formula, method, remark, ΦBn [eV]
"Si(100) covered by Sc₅Si₃, with Sc segregation", ML-r2SCAN with HSE06 band edges, this method failed a lab check, 0.16